Co2ZrB6 (space group Immm, orthorhombic)
functional: ML-r²SCAN
ρλ along the worst axis: 23.5 ×10⁻¹⁶ Ω m²

RhPd16Zr2 (space group P42/mcm, tetragonal)
functional: ML-r²SCAN
ρλ along the worst axis: 23.8 ×10⁻¹⁶ Ω m²

Rh4ZnY3 (space group P4/mmm, tetragonal)
functional: ML-r²SCAN
ρλ along the worst axis: 17.7 ×10⁻¹⁶ Ω m²

Li3Al10Zn4Au3 (space group Pmm2)
functional: ML-r²SCAN
ρλ along the worst axis: 43.4 ×10⁻¹⁶ Ω m²

Ti2FeCu3Al2 (space group P3m1)
functional: ML-r²SCAN
ρλ along the worst axis: 35.9 ×10⁻¹⁶ Ω m²

Ti10AlSb5 (space group I422)
functional: ML-r²SCAN
ρλ along the worst axis: 36.7 ×10⁻¹⁶ Ω m²

TiHf2C3 (space group P-3m1, trigonal)
functional: ML-r²SCAN
ρλ along the worst axis: 27.2 ×10⁻¹⁶ Ω m²

SbPd5Ga (space group P4/mmm, tetragonal)
functional: ML-r²SCAN
ρλ along the worst axis: 34.7 ×10⁻¹⁶ Ω m²

GaIn2SrGe (space group Imm2, orthorhombic)
functional: ML-r²SCAN
ρλ along the worst axis: 58 ×10⁻¹⁶ Ω m²

Ga2Ta2Mg (space group P4/mbm, tetragonal)
functional: ML-r²SCAN
ρλ along the worst axis: 40.6 ×10⁻¹⁶ Ω m²

Bi3PdSr3 (space group C2/m, monoclinic)
functional: ML-r2SCAN+rVV10
ρλ along the worst axis: 80 ×10⁻¹⁶ Ω m²

Al2RhHf (space group Cmcm, orthorhombic)
functional: ML-r²SCAN
ρλ along the worst axis: 22.3 ×10⁻¹⁶ Ω m²

Al6In (space group Cmcm, orthorhombic)
functional: ML-r²SCAN
ρλ along the worst axis: 10.1 ×10⁻¹⁶ Ω m²

Hf2Sc3Si3 (space group P63/mcm, hexagonal)
functional: ML-r²SCAN
ρλ along the worst axis: 28.3 ×10⁻¹⁶ Ω m²

BaMg2Ag6 (space group P6/mmm)
functional: ML-r²SCAN
ρλ along the worst axis: 18.4 ×10⁻¹⁶ Ω m²

V4FeGaC2 (space group P-6m2)
functional: ML-r²SCAN
ρλ along the worst axis: 46.9 ×10⁻¹⁶ Ω m²

Fe3P (space group P42/n, tetragonal)
functional: ML-r²SCAN
ρλ along the worst axis: 31.3 ×10⁻¹⁶ Ω m²

Zn5Zr2As (space group P1, triclinic)
functional: ML-r²SCAN
ρλ along the worst axis: 34.2 ×10⁻¹⁶ Ω m²

La3Sc5 (space group Pmm2, orthorhombic)
functional: ML-r²SCAN
ρλ along the worst axis: 42.2 ×10⁻¹⁶ Ω m²

Al3GaLa3 (space group C2/m, monoclinic)
functional: ML-r²SCAN
ρλ along the worst axis: 55 ×10⁻¹⁶ Ω m²

Ca3ScZn14Au3 (space group P-62m)
functional: ML-r²SCAN
ρλ along the worst axis: 20.1 ×10⁻¹⁶ Ω m²

AuNb2Hf (space group P4mm, tetragonal)
functional: ML-r²SCAN
ρλ along the worst axis: 11.9 ×10⁻¹⁶ Ω m²

Ga4SrBa5 (space group C2/m, monoclinic)
functional: ML-r²SCAN
ρλ along the worst axis: 105 ×10⁻¹⁶ Ω m²

AgMo2Ga3 (space group P4/mmm, tetragonal)
functional: ML-r²SCAN
ρλ along the worst axis: 30.6 ×10⁻¹⁶ Ω m²

Sc6SnAs3S2 (space group C2/m)
functional: ML-r²SCAN
ρλ along the worst axis: 33.9 ×10⁻¹⁶ Ω m²

Co4Ti5Te (space group R-3m, rhombohedral)
functional: ML-r²SCAN
ρλ along the worst axis: 36.8 ×10⁻¹⁶ Ω m²

TaNi5Bi2 (space group I4/mmm)
functional: ML-r2SCAN+rVV10
ρλ along the worst axis: 60 ×10⁻¹⁶ Ω m²

Be2Al6Ni5Au (space group P63/m)
functional: ML-r²SCAN
ρλ along the worst axis: 19.9 ×10⁻¹⁶ Ω m²

BaCoTe4 (space group P2/m, monoclinic)
functional: ML-r2SCAN+rVV10
ρλ along the worst axis: 143 ×10⁻¹⁶ Ω m²

Cu2Zn5AlCa5Ge4 (space group Immm, orthorhombic)
functional: ML-r²SCAN
ρλ along the worst axis: 83 ×10⁻¹⁶ Ω m²

PtSnY (space group Pnma, orthorhombic)
functional: ML-r²SCAN
ρλ along the worst axis: 27.9 ×10⁻¹⁶ Ω m²

InAlHf2Sr6 (space group Cmc21, orthorhombic)
functional: ML-r²SCAN
ρλ along the worst axis: 125 ×10⁻¹⁶ Ω m²